Estimated by a model fitted to DFT

Task: estimate the surrogate r2SCAN+rVV10 result for the body-centered tetragonal In(001)/tetragonal AuI(001) interface (remark: this method failed a lab check: work of separation).
Answer: work of separation 0.28 J/m²

Q: What does surrogate r2SCAN+rVV10 give for the cubic LaZn(110)/cubic La(110) interface?
A: The work of separation is 1.83 J/m².

Task: estimate the surrogate r2SCAN+rVV10 result for the TaN(10$\bar{1}$0) [P$\bar{6}$m2]/hexagonal ZrB$_2$(11$\bar{2}$0) interface.
Answer: work of separation 2.57 J/m²

Q: What does surrogate r2SCAN+rVV10 give for Ti-terminated 211 MAX-type Ti$_2$AlC(0001) covered by Ba(110) (remark: this method has passed no lab check, and failed one on pairs that react)?
A: The work of separation is 1.8 J/m².